Surrogate-model predictions

* PrMg(100) on IrO$_2$(101): ML-predicted r²SCAN+rVV10 W$_{sep}$ 5.11 J/m2